SrLaAgSeS$_{2}$ (Cmcm) / ML-r2SCAN+rVV10 shifted to the HSE06 gap / long-wavelength refractive index 2.42
Cs$_{4}$KLiFe$_{2}$F$_{12}$ (R$\bar{3}$m) / ML-r2SCAN+U shifted to the HSE06 gap / long-wavelength refractive index 1.509
MnGa$_{3}$O$_{6}$ (Ibca) / ML-r2SCAN+U shifted to the HSE06 gap / long-wavelength refractive index 1.98
Au$_{4}$AtI$_{3}$ (Cmm2) / ML-r2SCAN shifted to the HSE06 gap + SOC / long-wavelength refractive index 2.64